Values estimated by a neural network for known or invented materials

Cu₂CdSnS₄ (copper cadmium tin sulfide) in I4̄2m, (110) facet, from the bulk band edges
functional: ML-HSE06
electron affinity: 4.87 eV